ML-r2SCAN+rVV10 gives I-42m Cu2HgSiTe4(001) on F-43m CdS(111)A, fit 2 an interface dipole of -0.24 eV.